rhombohedral Bi$_2$Te$_2$Se(0001)/trigonal SiO$_2$(10$\bar{1}$0) heterointerface by ML-r2SCAN+rVV10 with HSE06 band edges → valence-band offset (film minus the substrate) 3.52 eV